The following values are all machine-learning estimates of the named functional's results, rather than calculations or measurements. Some random noise has been added.

The E_b for neutral pair from neutral constituents (positive = bound) for Ba on Si's site next to interstitial O in zinc-blende SiGe (F-43m, an ordered alloy), according to ML-HSE06, is about 1.79 eV.
When As on Si's site next to interstitial Ti in diamond cubic Si (Fd-3m) is treated with ML-HSE06, the binding energy (positive if they attract) (between neutral defects) is about 0.6 eV.
For reference, the ML-HSE06 total complex binding energy (summed formation energies of the neutral constituents minus that of the neutral cluster) for the Sn2SiV complex in germanium (Ge) is 1.0 eV.
With exchange and correlation described by ML-HSE06, the capture energy (drop in energy on adding one neutral interstitial to the neutral cluster) for one C atom in an interstitial position trapped by a vacancy decorated with three B on adjacent substitutional sites in Si is about 3.7 eV.
Estimated Eb (neutral pair from neutral constituents, energy released on pairing) for Be on Si's site next to Re on Si's site in diamond cubic Si (Fd-3m) (ML-HSE06): about 0.6 eV.
